README: all listed values are machine-learned estimates of what the stated method would give and should not be cited as calculations or measurements. Some random noise has been added.

Applied to interstitial N neighboring a substitutional Sr impurity at the Si site in β-Si3N4, ML-predicted DFT-HSE06 gives the binding energy (positive if they attract) (between neutral defects) as 3.89 eV.
Using ML-predicted DFT-HSE06, we find that the pair stabilization energy (energy saved by combining two neutral defects into a neutral complex) for a single Ag adatom in the first coordination shell of the Pt_Mo substitutional defect in 1L MoSe₂ is about 1.5 eV.
The ML-predicted DFT-HSE06 functional places the pairing energy (isolated defects minus complex) for neutral pair from neutral constituents for a Ni_Ti-In_Ti pair in tetragonal TiSrO3 (I4/mcm) at 0.3 eV.
Here the pair binding energy (neutral defects, energy released on pairing) for the cobalt-hydrogen pair (Co_i–H_P) in zinc-blende InP is given by ML-predicted DFT-HSE06 as 1.8 eV.
According to ML-predicted DFT-HSE06, the binding energy of the complex for neutral defects (positive means attraction) for a Zn_i-H_O pair in rutile titanium dioxide (P4_2/mnm, No. 136) equals about 1.7 eV.
For a system consisting of a bismuth-for-oxygen substitution adjacent to an interstitial silver atom in ZnO, the ML-predicted DFT-HSE06 binding energy Eb (> 0 is attractive) for neutral pair from neutral constituents is 1.5 eV.
We consider Ru on Si's site next to interstitial Ru in 3C-SiC (F-43m), for which the ML-predicted DFT-HSE06 pairing energy (neutral defects, energy cost of separating the pair) is 2.29 eV.
The E_bind for neutral defects (isolated defects minus complex) obtained with ML-predicted DFT-HSE06 for a nearest-neighbor Cr_{Hf}–Zr_{i} pair in monoclinic hafnium dioxide (P21/c, no. 14) is about 7.25 eV.
Note on a pair made of hydrogen at the phosphorus position and arsenic at the gallium position in zincblende gallium phosphide (F-43m): pair binding energy (energy released on pairing) for neutral defects with ML-predicted DFT-HSE06 is about 2.73 eV.
In this work, the E_bind (neutral pair from neutral constituents, energy cost of separating the pair) for an interstitial vanadium atom paired with a Si substitutional on Sb in GaSb at the ML-predicted DFT-HSE06 level is 1.3 eV.
For Bi on Cd's site next to interstitial H in zinc-blende CdTe (F-43m), ML-predicted DFT-HSE06 gives the binding energy (positive if they attract) (between neutral defects) as 1.2 eV.
